Estimated by a model fitted to DFT

compound, space group, case, theory, remark, result
monoclinic ZrO2, P21/c, one Sn atom in place of a host Zr atom adjacent to the H interstitial, surrogate HSE06, shallow levels aren't counted, transition level above valence band (-1/-3) 4.51 eV
h-BN, P63/mmc, Al on B's site next to As on B's site, surrogate HSE06, shallow levels aren't counted, transition level above valence band (-1/-2) 5.01 eV
zinc-blende GaSb, F-43m, Sc_Ga-H_i complex, ML-estimated HSE06, shallow levels aren't counted, +1/-1 level relative to the VBM 0.47 eV
3C-SiC, F-43m, Be on C's site next to In on C's site, estimated HSE06, shallow levels aren't counted, +2/+1 charge-state transition energy above the VBM 0.15 eV
α-Al2O3, -, H_i interstitial beside a Fe_Al substitution, ML-HSE06, shallow levels aren't counted, +1/0 thermodynamic level (from VBM) 3.22 eV
wurtzite BeO, -, Y atom occupying a Be site beside F at an O site, surrogate HSE06, shallow levels aren't counted, thermodynamic +2/0 level above the valence band 6.03 eV
c-In2O3, -, complex of substitutional As on the O sublattice and Ti in place of one In atom, ML-predicted HSE06, shallow levels aren't counted, transition level for +4/+2 relative to the VBM 1.28 eV
ferroelectric orthorhombic HfO2, -, one C atom in place of a host O atom and substitutional Ca on the Hf site on neighbouring sites, surrogate HSE06, shallow levels aren't counted, +1/0 ionization level above the VBM 3.3 eV
hexagonal La2O3, -, first-neighbour pair formed by one W atom in place of a host La atom and an interstitial F atom, ML-predicted HSE06, shallow levels aren't counted, -1/-2 charge-state transition energy above the VBM 4.6 eV
anatase TiO2, -, F substituting for O paired with O at a site normally held by Ti at nearest-neighbour distance, surrogate HSE06, shallow levels aren't counted, thermodynamic +2/+1 level above the valence band 1.38 eV
wurtzite GaN, "P6_3mc, hexagonal", vanadium at an interstitial site paired with gallium-site magnesium, surrogate HSE06, shallow levels aren't counted, (+/2+) CTL above the VBM 1.81 eV
zinc-blende ZnSe, F-43m, Ga_Se-Sc_Zn complex, estimated HSE06, shallow levels aren't counted, thermodynamic charge transition level (+2/+1) from the valence band 0.17 eV
cubic CdTe, -, "beryllium interstitial next to an extra, interstitial carbon atom", surrogate HSE06, shallow levels aren't counted, ε(+1/0) above the valence band maximum 1.31 eV
quartz (SiO2), P3221, Li on Si's site next to N on O's site, surrogate HSE06, shallow levels aren't counted, thermodynamic charge transition level (-2/-3) from the valence band 5.76 eV
"hafnon, HfSiO4", -, Nb_Hf substitution paired with a hydrogen atom at an interstitial site, surrogate HSE06, shallow levels aren't counted, +2/+1 thermodynamic level (from VBM) 3.32 eV
β-Ga2O3, C2/m, complex of Be on the Ga sublattice and one C atom in place of a host Ga atom at nearest-neighbour separation, ML-predicted HSE06, shallow levels aren't counted, "+1/0 level, VBM-referenced 1.23 eV"
α-SnO, -, Ge atom occupying a Sn site beside Fe in place of one Sn atom, surrogate HSE06, shallow levels aren't counted, transition level above valence band (+1/0) 0.38 eV
wurtzite ZnO, P63mc, Al_Zn-O_Zn complex, ML-predicted HSE06, shallow levels aren't counted, (0/-1) level measured from the valence band maximum 1.98 eV
zinc-blende GaAs, -, substitutional Mn on the Ga sublattice next to substitutional Y on the Ga sublattice, estimated HSE06, shallow levels aren't counted, 0/-1 thermodynamic level (from VBM) 0.41 eV
silicon, -, Cr interstitial immediately neighbouring a single Ba atom replacing Si, surrogate HSE06, shallow levels aren't counted, E(+1/0) − E_VBM 0.64 eV
zinc-blende InP, -, S on the P sublattice paired with the C_i defect at nearest-neighbour distance, estimated HSE06, shallow levels aren't counted, 0/-1 charge-state transition energy above the VBM 1.26 eV
alpha-quartz GeO2, -, C_Ge-Y_Ge pair, surrogate HSE06, shallow levels aren't counted, +1/0 charge-state transition energy above the VBM 1.28 eV
bixbyite Sc2O3, -, Y on Sc's site next to a vacancy of O, ML-estimated HSE06, shallow levels aren't counted, "+2/+1 level, VBM-referenced 3.41 eV"
rhombohedral LaAlO3, -, one Ge atom in place of a host La atom immediately neighbouring a single Ca atom replacing La, ML-predicted HSE06, shallow levels aren't counted, +2/+1 thermodynamic level (from VBM) 0.17 eV
"In0.5Ga0.5As, with In and Ga in alternate (001) planes (the real alloy is mostly random)", -, Ga_i defect in the first coordination shell of Re on the In sublattice, ML-HSE06, shallow levels aren't counted, (+2/+1) level measured from the valence band maximum 0.1 eV